All results below come from a machine-learned surrogate that estimates what the named method would give; none is a calculation or measurement. Some random noise has been added.

Here the relaxed work of separation for an interface holding an amount of Ti equivalent to 0.46 ML between Nb (110) and Mo2C (111) (remark: this method has passed no lab check, and failed one on pairs that react) is given by surrogate r2SCAN+rVV10 as 4.38 J m⁻².
Here the overall binding energy for the vacancy-dopant cluster TeS2V in diamond-cubic Ge (Fd3̄m, no. 227) (remark: all defects neutral) is given by surrogate HSE06 as 7.3 eV.
Based on surrogate r2SCAN+rVV10, the interfacial work of separation (both surfaces relaxed, impurity retained by the one that binds it more strongly) for the Cu (001)/α-cristobalite-type SiO2 (101) stack with 7.3e14 atoms/cm² of Si between the layers (remark: this method failed a lab check: a work of adhesion's change between two substrates) is estimated at about 0.40 J m⁻².
Going by surrogate HSE06, the binding energy (positive if they attract) (between neutral defects) for substitutional carbon on the silicon site complexed with substitutional lanthanum on the silicon site in zinc-blende SiGe (No. 216, ordered mixed crystal) should be about 0.7 eV.
The surrogate r²SCAN number for the impurity-modified work of separation of Pt (111) in contact with Li2O (111) across an interface containing Cr at an areal density of 9.5 nm^-2 (remark: not checked against measurements) is about 1.50 J m⁻².
